Estimated by a model fitted to DFT

P42/n Hf3Ge(110) on Fm-3m NiSi2(110)
functional: ML-predicted r2SCAN+rVV10
W_sep: 3.81 J m⁻²

ZnGeN2(010) on top of MgSc2S4(100)
functional: ML-predicted r2SCAN+rVV10
W_sep: 1.36 J m⁻²

P4/nmm BaHCl(001) on R-3m KNdTe2(10-11)
functional: ML-predicted r2SCAN+rVV10
W_sep: 0.24 J m⁻²

P42/mnm TiO2(100) on Fddd RuGa2(010)
functional: ML-predicted r2SCAN+rVV10
W_sep: 0.82 J m⁻²

LaRh2(111) on top of Ru(10-11)
functional: ML-predicted r2SCAN+rVV10
W_sep: 3.66 J m⁻²

Ti3AlN(110) on top of ZnTe(100)
functional: ML-predicted r2SCAN+rVV10
remark: this method failed a lab check: work of separation
W_sep: 2.49 J m⁻²

Ca(111)–AlF3(01−12) (rhombohedral trifluoride structure) interface
functional: ML-predicted r2SCAN+rVV10
remark: this method failed a lab check: a work of adhesion's change between two substrates
W_sep: 1.08 J m⁻²

Hf(0001)–NiSi(111) (MnP structure) interface
functional: ML-predicted r2SCAN+rVV10
remark: this method has passed no lab check, and failed one on pairs that react
W_sep: 4.32 J m⁻²

P6222 NbSi2(0001) on R-3m KHoS2(0001)
functional: ML-predicted r2SCAN+rVV10
remark: this method failed a lab check: work of separation
W_sep: 0.31 J m⁻²

KCuO2(010) on top of GaF3(11-20)
functional: ML-predicted r2SCAN+rVV10
W_sep: 0.43 J m⁻²

PtTe(0001) on top of HfTe5(010)
functional: ML-predicted r2SCAN+rVV10
W_sep: 0.31 J m⁻²

NiAl(110)–C-terminated W2C(110) (ζ-Fe2N structure) interface
functional: ML-predicted r2SCAN+rVV10
remark: this method has passed no lab check, and failed one on pairs that react
W_sep: 2.6 J m⁻²